Machine-learning estimates, not calculations

Within ML-estimated HSE06, a defect pair of C incorporated on the Hf sublattice and K incorporated on the Hf sublattice in ferroelectric orthorhombic hafnia is found to have a binding energy (energy released on pairing) for (C_Hf–K_Hf)⁰ from C_Hf⁰ + K_Hf⁰ of 2.3 eV. Pt on Si's site next to interstitial N in diamond cubic Si (Fd-3m) was studied in ML-HSE06, where its binding energy (energy released on pairing) for (Pt_Si–N_i)⁰ from Pt_Si⁰ + N_i⁰ equals 1.47 eV. A defect pair of Al incorporated on the C sublattice and Be incorporated on the Si sublattice in 4H-silicon carbide was studied in surrogate HSE06, where its binding energy (energy released on pairing) for (Al_C–Be_Si)⁺ from Al_C²⁺ + Be_Si⁻ equals 3.17 eV. A defect pair of I incorporated on the N sublattice and In incorporated on the Ga sublattice in gallium(III) nitride was studied in ML-predicted HSE06, where its binding energy (energy released on pairing) for (I_N–In_Ga)⁰ from I_N⁰ + In_Ga⁰ equals 0.14 eV.